Formula  Symmetry  System  Theory  Remark  Result
monoclinic Br6 Cs1 Tl2 Y1  No. 14  -  ML-r2SCAN+rVV10  -  effective mass of holes 2.9 m_0
IrO2(100) (P4_2/mnm) contact to Ag2ZnSnS4(103) (I-42m)  -  -  ML-r2SCAN+rVV10 with HSE06 band edges  this method failed a lab check  Schottky barrier Φ_n 0.6 eV
amorphous aluminum-tellurium-sulfur (13 at.% Al, 9 at.% Te and 78 at.% S)  -  -  ML-r2SCAN+rVV10  a learned potential made the glass  Young modulus 16 GPa
monoclinic Ir7 Sc3  No. 12  -  ML-r²SCAN  -  shear modulus G 114 GPa
a-Mg22.1Sr17.7B8.2O52  -  -  ML-r2SCAN+rVV10  a learned potential made the glass  Young modulus 74 GPa
Ac2NpPuN6  P21/c  -  ML-r²SCAN  -  effective mass of holes 1.5 m_0
RuAl(110)–MoN(10−10) interface  -  -  ML-r2SCAN+rVV10  this method failed a lab check  ideal work of separation 3.2 J/m²
tetragonal O4 Si1 Zr1  No. 88  point defect Ti_Zr  ML-DD-RSH-CAM  further charges may be stable  (+1/0) level relative to the valence band maximum 1.0 eV
hexagonal Hg1 N1 Ru3  No. 187  (10-11) surface plane  ML-r²SCAN  -  work function Φ 4.7 eV
P63/mmc Pm(0001) on P63/mmc InGaO3(0001), fit 2  -  -  ML-r2SCAN+rVV10 with HSE06 band edges  this method failed a lab check; 4f levels left out  Schottky barrier Φ_n -0.5 eV
trigonal Nb1 W1 Zn1  No. 153  (11-20) surface plane  ML-LDA  -  work function Φ 4.7 eV
Hf2AlGe3  P21  -  ML-r²SCAN  -  shear modulus G 87 GPa